Nb2NiRu in P4/mmm
functional: ML-r2SCAN
R(550 nm): 59.9 %

BaLaSr$_4$Si$_2$ in No. 187
functional: ML-r2SCAN
R(550 nm): 42.8 %

Y2Rh9Ag in P4/mmm
functional: ML-r2SCAN
R(550 nm): 65.7 %

BaAl$_5$Zn$_4$In$_8$Ag$_6$ in No. 75
functional: ML-r2SCAN
R(550 nm): 76.2 %

Sc6Ti3MnIn24Fe3 in P63/mmc
functional: ML-r2SCAN
R(550 nm): 59.6 %

Sr$_2$CaZn$_2$ in No. 127
functional: ML-r2SCAN
R(550 nm): 71.7 %

Sr2ScPd9 in P4/mmm
functional: ML-r2SCAN
R(550 nm): 50.0 %

Ni$_3$Te$_4$ in No. 227
functional: ML-r2SCAN
R(550 nm): 58.1 %

Zr$_2$WSe$_7$ in No. 164
functional: ML-r2SCAN+rVV10
R(550 nm): 38.1 %

Nb2Fe in I41/amd
functional: ML-r2SCAN
R(550 nm): 62.0 %

Mn7VGa9Fe34Pt in F-43m
functional: ML-r2SCAN
R(550 nm): 56.2 %

Ca$_3$Pd$_2$Al$_9$ in No. 71
functional: ML-r2SCAN
R(550 nm): 58.3 %

BaAg2In3 in Cmcm
functional: ML-r2SCAN
R(550 nm): 63.0 %

Ti$_5$Ga in No. 194
functional: ML-r2SCAN
R(550 nm): 56.7 %

La2NiAu in Amm2
functional: ML-r2SCAN
R(550 nm): 55.9 %

Zr$_4$CoCu$_3$ in No. 166
functional: ML-r2SCAN
R(550 nm): 47.2 %